Estimates, from a fitted model

# ML-estimated static dielectric constant; ML-estimated Debye temperature [K]
O₂₅Tc₂Te₆Tl₄: 19.2 242
BaNa₂O₁₂V₄: 8.9 337
Ba₁.₈Sr₀.₂HoTaCe₀.₀₁₈O₆.₀₃₆: 33.1 419
Mo₂Ni₃S₇: 15.0 347
CGdH₃NO₇: 6.8 326
Ca₀.₂Cu₀.₈Pb₀.₉₂Al₀.₁₆Si₁.₉₂O₆: 9.0 404
Al₂Co₃H₁₂: 15.1 555
GeO₆PdTe: 10.5 463